Estimated by a model fitted to DFT

According to ML-estimated r2SCAN, arsenic hopping via vacancies in Si (space group Fd-3m) (diamond-cubic, on Si's site, paired with a vacancy of Si, charge -2) has a kinetic barrier to long-range diffusion of 1.16 eV. According to estimated r2SCAN, interstitially diffusing Pd with charge +3 in bixbyite Sc2O3 has a hopping barrier for long-range diffusion of 1.84 eV. According to ML-r2SCAN, interstitial Co in the +2 charge state in C (space group Fd-3m) (diamond-cubic) has a migration enthalpy of 1.06 eV. At the ML-predicted HSE06 level, Zr on Ca moving with a neighbouring V_Ca [-2] in CaF2 (space group Fm-3m) (fluorite-type) shows a long-range migration barrier of 2.36 eV. According to ML-predicted r2SCAN, S hopping via vacancies in AlAs (space group F-43m) (zinc-blende, on As's site, paired with a vacancy of As, charge 0) has a migration energy of 2.53 eV. According to surrogate r2SCAN, vacancy-mediated F diffusion in GaAs (space group F-43m) (zinc-blende, on As's site, paired with a vacancy of As, charge +3) has a migration barrier of 2.22 eV. At the ML-r2SCAN level, Se hopping via vacancies in BN (space group P63/mmc) (hexagonal, on N's site, paired with a vacancy of N, charge 0) shows a migration enthalpy of 5.92 eV. At the ML-estimated r2SCAN level, Ru on the Ti site paired with a Ti vacancy in TiC (space group Fm-3m) (rock-salt) shows a migration energy of 5.13 eV. At the ML-predicted HSE06 level, Mo migration by the interstitial mechanism in ZnTe (space group F-43m) (zinc-blende, charge +3) shows an energy barrier for diffusion (excluding formation) of 1.55 eV. According to ML-estimated r2SCAN, Cl_N bound to a nearest-neighbour N vacancy carrying total charge +3 in Si2N2O (space group Cmc21) (orthorhombic) has an activation energy for migration of 4.33 eV. At the ML-HSE06 level, the +4 state of Si_int in GaP (zinc-blende) shows a migration barrier of 2.14 eV. According to ML-estimated r2SCAN, the +4 state of interstitially diffusing Mo in ZrO2 (monoclinic) has a kinetic barrier to long-range diffusion of 2.3 eV.